{"compound": "CoNb₃O₉", "space_group": "P2₁, no. 4", "system": "neutral missing O atom, O-rich", "method": "ML-r²SCAN", "formation energy [eV]": 2.55}
{"compound": "SrO", "space_group": "Fm3̄m, no. 225", "system": "neutral missing O atom, O-rich", "method": "ML-r²SCAN", "formation energy [eV]": 6.95}
{"compound": "Rb₂CuTaS₄", "space_group": "Fddd, no. 70", "system": "neutral missing S atom, S-rich", "method": "ML-r²SCAN+rVV10", "formation energy [eV]": 4.01}
{"compound": "SrLi₂SnSe₄", "space_group": "Ama2, no. 40", "system": "neutral missing Se atom, Se-rich", "method": "ML-r²SCAN", "formation energy [eV]": 1.71}
{"compound": "MgIr2In", "space_group": "P4/mmm", "system": "neutral In vacancy, In-rich", "method": "ML-r²SCAN", "formation energy [eV]": 3.09}
{"compound": "Lu₃ScO₆", "space_group": "R3̄, no. 148", "system": "neutral missing O atom, O-rich", "method": "ML-r²SCAN", "formation energy [eV]": 7.08}
{"compound": "Ti₆PdIn₃", "space_group": "P2₁/m, no. 11", "system": "neutral missing In atom, In-rich", "method": "ML-r²SCAN", "formation energy [eV]": 2.46}
{"compound": "RbY14Sc7N22", "space_group": "P-6m2", "system": "neutral N vacancy, N-rich", "method": "ML-r²SCAN", "formation energy [eV]": 0.08}